1. Rb₂Se (101̄2) in P3̄m1, trigonal: ML-r2SCAN+rVV10 E_surf 0.3 J m⁻²
2. Si–Al–B–O–N glass (18.3 at.% Si, 18.7 at.% Al, 4.6 at.% B, 32.1 at.% O and 26.3 at.% N): ML-r2SCAN+rVV10 (remark: a learned potential made the glass) per-atom formation energy -2.1 eV/atom
3. WIr₃/InAlAs₂(110) Schottky junction: ML-r2SCAN interfacial energy γ 1.3 J m⁻²
4. Fddd RuAl2(111) on R-3m MgCN2(01-12): ML-r2SCAN+rVV10 with HSE06 band edges band offset VBM(RuAl₂) − VBM(MgCN₂) 3.4 eV
5. Al–Si–O–N glass (23.6 at.% Al, 17.1 at.% Si, 39.2 at.% O and 20.2 at.% N): ML-r2SCAN+rVV10 (remark: a learned potential made the glass) material density 3.0 g cm⁻³
6. 2L-ZrTeS: ML-r2SCAN+rVV10 (remark: this method failed a lab check) reversible work of separation per unit interface area 0.28 J m⁻²
7. Mg3B2N4 in R-3m, (10-14) surface: ML-r2SCAN ionization potential 4.3 eV
8. Pt(100)/ML InSe: ML-r2SCAN+rVV10 ideal work of separation (unrelaxed) 1.4 J m⁻²